Properties predicted by machine learning (not first-principles results).

Calculations on CsAgMoS4 in P2 with ML-DFT-r2SCAN yield a formation energy of -0.79 eV per atom.
Calculations on B2SO6 in C2 with ML-r2SCAN+rVV10 yield a formation energy of -1.95 eV per atom.
Calculations on Al1 B2 O6 Y1 in Cmm2 with ML-r2SCAN+U yield a formation energy of -3.19 eV per atom.
With ML-DFT-r2SCAN, we obtain for C16 Ni1 Sb7 Sm1 V28 Zn7 in P-6m2 a formation energy of -0.43 eV per atom.
With ML-DFT-r2SCAN, we obtain for Al5 Gd2 Mn9 Ni16 in Imma a formation energy of -0.38 eV per atom.
With ML-DFT-r2SCAN, we obtain for O4 Sr3 V1 in I-42m a formation energy of -2.71 eV per atom.
Calculations on Cd1 Cl9 Hg4 I6 Rb2 in Cm with ML-r2SCAN+rVV10 yield a formation energy of -0.91 eV per atom.
With ML-DFT-r2SCAN, we obtain for La2 Mn2 P1 Sn1 in Aem2 a formation energy of -0.84 eV per atom.